Crystal  Functional  Remark  Young's modulus [GPa]
37Ta2O5–27.4ZrO2–21.9TiO2–13.7HfO2 glass (mol%)  ML-r²SCAN+rVV10  a learned potential made the glass  107
P13Te69S18 glass  ML-r²SCAN+rVV10  a learned potential made the glass  18.8
amorphous Ni83Mg13Sr4 oxynitride with 6% N  ML-r²SCAN+rVV10  a learned potential made the glass  102
29.9Al2O3–27.6B2O3–42.5SiO2 glass (mol%)  ML-r²SCAN+rVV10  a learned potential made the glass  66
58.2SiO2–21.3Al2O3–20.6Y2O3 glass (mol%)  ML-r²SCAN+rVV10  a learned potential made the glass  97
amorphous Zn74Ga16Sn10 oxide  ML-r²SCAN+rVV10  a learned potential made the glass  100
amorphous Hf51Al42Ti7 oxide  ML-r²SCAN+rVV10  a learned potential made the glass  152
93.4SiO2–5.1ZrO2–1.5B2O3 glass (mol%)  ML-r²SCAN+rVV10  a learned potential made the glass  65
As18Ge6S68Te8 glass  ML-r²SCAN+rVV10  a learned potential made the glass  13.2
amorphous In80Ag12Zn8 oxide  ML-r²SCAN+rVV10  a learned potential made the glass  100
59.3Al2O3–37.4HfO2–3.3La2O3 glass (mol%)  ML-r²SCAN+rVV10  a learned potential made the glass  149
68.1La2O3–18.5MgO–13.4HfO2 glass (mol%)  ML-r²SCAN+rVV10  a learned potential made the glass  84
amorphous Co61B22Ni14Y3  ML-r2SCAN  a learned potential made the glass; the modulus is about 15% above a fully relaxed glass's  165
amorphous Fe73P20Si7  ML-r2SCAN  a learned potential made the glass; the modulus is about 15% above a fully relaxed glass's  154
non-crystalline Al58Ni19B23  ML-r2SCAN  a learned potential made the glass; the modulus is about 15% above a fully relaxed glass's  134
non-crystalline Co57P15Zr16B12  ML-r2SCAN  a learned potential made the glass; the modulus is about 15% above a fully relaxed glass's  165